Al2SiCN2 [Cmc21, #36] was studied in ML-HSE06, where its electronic polarizability volume equals 8.3 Å³ per formula unit.